# Approximate values from a learned model for real and hypothetical materials (not simulated directly)

With ML-HSE06+SOC, we obtain for the GaP/Si0.21875Ge0.78125 heterojunction, strained to GaAs (001) (remark: this method failed a lab check) a conduction band offset E_c(Si0.21875Ge0.78125) − E_c(GaP) of 0.05 eV.